Machine-learning estimates, not calculations

Ge2ON2(100) with a hexagonal BN(0001) overlayer by ML-estimated r2SCAN+rVV10 -> work of separation W_sep 0.44 J/m2
Re(0001) on S-ended Ti2SC(0001) (211 MAX structure) by ML-estimated r2SCAN+rVV10 (remark: this method has passed no lab check, and failed one on pairs that react) -> work of separation W_sep 2.73 J/m2
ThCl4(001) with a LaN(100) overlayer by ML-estimated r2SCAN+rVV10 -> work of separation W_sep 0.79 J/m2
Fm-3m CrN(100) on Pnma CaH2(001) by ML-estimated r2SCAN+rVV10 -> work of separation W_sep 1.25 J/m2